Surrogate-model predictions

cotunnite-type BaH₂(001) deposited on cubic Ge(111) / surrogate r2SCAN+rVV10 / interfacial work of separation 1.34 J/m²
hexagonal K₃As(101̄0) deposited on hexagonal WSe₂(0001) / surrogate r2SCAN+rVV10 / interfacial work of separation 0.31 J/m²
Fddd TiSi2(010) on Pm-3m NbIr3(111) / surrogate r2SCAN+rVV10 / interfacial work of separation 4.5 J/m²
cubic Mo₃Ga(100) deposited on cubic TiW(100) [bcc (100)] / surrogate r2SCAN+rVV10 / interfacial work of separation 4.7 J/m²
tetragonal Mo₅Si₃(100) deposited on tetragonal HfSiS(001) / surrogate r2SCAN+rVV10 / interfacial work of separation 2 J/m²
cubic MgAl₂O₄(100) deposited on cubic Na₂Se(111) / surrogate r2SCAN+rVV10 / interfacial work of separation 1.09 J/m²
hexagonal MoS₂(0001) deposited on orthorhombic Ag₃PS₄(100) / surrogate r2SCAN+rVV10 / interfacial work of separation 0.25 J/m²
rhombohedral Ti₅Al₂C₃(0001) deposited on cubic Laves phase HfMo₂(110) / surrogate r2SCAN+rVV10 / interfacial work of separation 3.98 J/m²
tetragonal MnIr(112) deposited on cubic TbNiSb(110) / surrogate r2SCAN+rVV10 (remark: this method failed a lab check: work of separation) / interfacial work of separation 3.1 J/m²
orthorhombic CuSe₂(101) deposited on sodalite-type Ca₄Al₆O₁₃(100) / surrogate r2SCAN+rVV10 (remark: this method failed a lab check: work of separation) / interfacial work of separation 0.55 J/m²
cubic AgCl(100) deposited on cubic PbSe(100) / surrogate r2SCAN+rVV10 / interfacial work of separation 0.55 J/m²
P63/mmc Zr(10-10) on Cmce CoGe2(110) / surrogate r2SCAN+rVV10 / interfacial work of separation 3.79 J/m²
rhombohedral BiAlO₃(112̄0) deposited on rhombohedral RbSmO₂(101̄4) / surrogate r2SCAN+rVV10 / interfacial work of separation 1.21 J/m²
Na(110) on a TaC(110) substrate / surrogate r2SCAN+rVV10 (remark: this method has passed no lab check, and failed one on pairs that react) / interfacial work of separation 1.83 J/m²
F-43m BeTe(110) on Pnma LaGaO3(100) / surrogate r2SCAN+rVV10 / interfacial work of separation 1.78 J/m²
cubic ZnTe(100) deposited on cubic BaZrO₃(110) / surrogate r2SCAN+rVV10 / interfacial work of separation 0.75 J/m²